Machine-learning estimates, not calculations

[estimated r2SCAN+rVV10] Ti3SiC2(0001) [P6_3/mmc] on top of ScSi(001) [Cmcm]: work of separation = 3.13 J/m²
[estimated r2SCAN+rVV10] Na(100) [Im-3m] on top of PtSi(011) [Pnma]: work of separation = 1.55 J/m²